Values estimated by a neural network for possibly hypothetical materials.

Calculations on amorphous Al₁₆.₉Si₁₆.₂Mg₄.₅O₆₂.₃ with ML-r2SCAN with HSE06's shift (remark: a learned potential made the glass; this method failed a lab check) yield an estimated Tauc optical gap of 6.1 eV. With ML-r²SCAN, we obtain for the (104̄) facet of NaLiCr₂O₂ in P1̄ an ionization potential of 2.5 eV. With ML-r²SCAN, we obtain for Sr₅LaAlTi₃Ge₂O₁₈ in P3 an electronic dielectric constant of 4.5. Calculations on CsLaP₂Se₆ in P312 with ML-r²SCAN yield a r2SCAN electronic dielectric constant of 4.8. Calculations on a β-AlGaO₃/β-Al₀.₅In₀.₂₅Ga₁.₂₅O₃ heterostructure, coherently strained to (010)-oriented β-Al₁.₅Ga₀.₅O₃ with an ML model of a dielectric-dependent hybrid with spin–orbit coupling (remark: this method failed a lab check) yield a band offset VBM(β-AlGaO₃) − VBM(β-Al₀.₅In₀.₂₅Ga₁.₂₅O₃) of -0.2 eV. With an ML model of a learned potential, we obtain for amorphous GaAsSe (atomic ratio Ga:As:Se = 6:29:65) a mass density of 4.3 g/cc. Calculations on amorphous Al–Si–O–N (25.8 at.% Al, 13.9 at.% Si, 47.6 at.% O and 12.7 at.% N) with ML-r²SCAN (remark: a learned potential made the glass) yield an energy of formation of -2.6 eV atom⁻¹. Calculations on Ta₂FePtIn₂ in I4̄2d with ML-r²SCAN yield an electron band mass of 0.7 mₑ.